Estimates, from a fitted model

Columns: ML-estimated incompressibility [gigapascals]; ML-estimated highest phonon frequency [THz]; ML-estimated shear modulus G [GPa]; ML-estimated atomic volume [Å³ per atom]
RbHP$_{2}$O$_{6}$, 27.9, 58, 16.4, 14.05
ordered SnSe$_{0.5}$S$_{0.5}$, 36.6, 7.6, 20.9, 25.4
Co$_{3}$BaAs$_{3}$, 74, 8.2, 41.9, 18.46
CoTe1.128S0.752, 87, 10, 45.5, 18.33
Na3V2F13, 19.6, 23, 11.8, 14.26
Er0.94Pr0.06, 44.0, 4.1, 27.0, 30.7
Mn$_{2}$Nb$_{4}$N, 233, 18, 95, 14.22
Ti$_{6}$ScSiC$_{4}$, 165, 20, 131, 12.69